* AuZnSb2 [Pnma]: ML-DFT (r2SCAN) modulus of elasticity in shear 22 GPa
* amorphous Ge42Sb22Te36: ML-r2SCAN+rVV10 (remark: a learned potential made the glass) formation energy relative to the pure elements 0.1 eV atom⁻¹
* ThGe (100)/Ba2ZnO3 (010) junction: ML-r2SCAN+rVV10 (remark: this method failed a lab check) work of separation 0.6 J m-2
* amorphous Hf0.4Ta0.29Zr0.18Si0.13Ox: ML-r2SCAN with HSE06's shift (remark: a learned potential made the glass; this method failed a lab check) predicted E_Tauc 5.0 eV
* In0.1875Ga0.8125As0.5625P0.4375/Al0.375Ga0.625As on InP(001): ML-HSE06 + spin-orbit coupling (remark: this method failed a lab check) conduction-band offset (Al0.375Ga0.625As minus In0.1875Ga0.8125As0.5625P0.4375) 0.2 eV
* CuAu(101) on Na2O(111) (antifluorite structure): ML-r2SCAN+rVV10 with HSE06 band edges n-type Schottky barrier height 2.6 eV
* amorphous Al37P26B19Si18 oxide: ML-r2SCAN+rVV10 (remark: a learned potential made the glass) modulus of elasticity 64 GPa
* amorphous hafnium lanthanum oxynitride (Hf0.53La0.47O0.706N0.706): ML-DFT (r2SCAN) (remark: a learned potential made the glass) total dielectric constant (electronic + ionic) 25
* Sr4Hf3O10 [Pbca], (010) slab: ML-DFT (r2SCAN) E_vac − E_VBM 4.6 eV
* Gd3Mg2Si3O11N [F222]: ML-DFT (r2SCAN) enthalpy of formation -3.2 eV atom⁻¹
* Ga24Tc3NiRh3 [Pmma]: ML-hybrid DFT (HSE06) predicted band-gap energy 0.0 eV
* Hf4C3 [Cmmm], neutral C vacancy, C-rich regime: ML-DFT (r2SCAN) E_form 2.5 eV
* NaSn2(VO4)3 [R-3c]: ML-hybrid DFT (HSE06) electronic dielectric constant 3.2
* W2MoSe4S2 [Pc], (101) surface, from the bulk band edges: ML-hybrid DFT (HSE06) E_vac − E_VBM 5.4 eV
* amorphous Ta72Nb24Si4 oxide: ML-r2SCAN+rVV10 (remark: a learned potential made the glass) gravimetric density 6.4 g/cm³
* amorphous SiO2/HfO2 with a mixed-oxide dipole layer (75% Zr, 25% Ti): ML-DFT (r2SCAN) (remark: a learned potential made the glass; this method failed a lab check; the HfO2 is largely crystalline) Vth change -0.06 V
* amorphous As31Ge19Te50: ML-r2SCAN+D3 (remark: a learned potential made the glass) energy of formation (E_form) 0.1 eV atom⁻¹
* Pnma Co2Si(001) on I-42d CuInS2(103), fit 2: ML-r2SCAN+rVV10 (remark: this method failed a lab check) work of separation 2.1 J m-2
* LaSnF5 [C2/c]: ML-DFT (r2SCAN) effective mass of holes 2.7 m₀
* YNiTi [Pmc21]: ML-DFT (r2SCAN) average linear thermal expansion coefficient at 300 K 10 ppm/K
* InAlAs2 (001)–Cr interface: ML-DFT (r2SCAN) interfacial energy γ 1.6 J m-2
* MgSb2O6 (001) contacted by Al (100), fit 2: ML-r2SCAN+rVV10 with HSE06 band edges (remark: this method failed a lab check) n-type Schottky barrier height 0.0 eV
* Ti2CuGa5 [P4/mmm]: ML-DFT (r2SCAN) modulus of elasticity in shear 78 GPa
* NaCaSb [P4/nmm], (211) slab: ML-DFT (r2SCAN) surface energy γ 0.5 J m-2
* LaPb3 (110)/CuAlSe2 (110) junction: ML-r2SCAN+rVV10 (remark: this method failed a lab check) work of separation 0.9 J m-2
* boron subarsenide [R-3m], 300 K: ML-DFT (r2SCAN) lattice thermal conductivity κ_pure of isotopically pure material 159 W m⁻¹ K⁻¹
* TiNi on c-BN(001): ML-r2SCAN with HSE06 band edges (remark: this method failed a lab check) n-type Schottky barrier height 3.3 eV
* Y2Mn2O5 [P21/c]: ML-DFT (r2SCAN) (remark: without LO-TO splitting) highest optical phonon frequency at Γ 603 1/cm
* Ba2PdIn2 [C2/m], (13-5) slab: ML-DFT (r2SCAN) surface energy γ 0.5 J m-2
* amorphous Ge–As–Te–Se (20 at.% Ge, 8 at.% As, 40 at.% Te and 32 at.% Se): an ML model of a learned potential specific mass 4.8 g/cm³
* KBe4P3 [Cmcm], Se on P's site: ML-r2SCAN+rVV10 with HSE06 band edges (remark: further charges may be stable) charge-state transition level (0/−1) referenced to the VBM 1.9 eV
* PrMg2 (100)/CdO (100) junction: ML-r2SCAN+rVV10 (remark: this method failed a lab check) work of separation 2.3 J m-2